InxAl1−xAs (x = 0.0625)/GaAs1−xPx (x = 0.6875) on GaAs(110)
functional: ML-HSE06+SOC
remark: this method failed a lab check
hole barrier from the first layer into the second: -0.27 eV

InxGa1−xN (x = 0.125)/InxAl1−xN (x = 0.3125) on In0.125Ga0.875N(0001)
functional: ML-HSE06+SOC
remark: this method failed a lab check
hole barrier from the first layer into the second: 0.16 eV

AlxGa1−xAs (x = 0.3125)/GaAs1−xSbx (x = 0.75) on GaAs(001)
functional: ML-HSE06+SOC
remark: this method failed a lab check
hole barrier from the first layer into the second: -1.11 eV

GaAs/AlAs1−xPx (x = 0.875) on AlP(001)
functional: ML-HSE06+SOC
remark: this method failed a lab check
hole barrier from the first layer into the second: 1.22 eV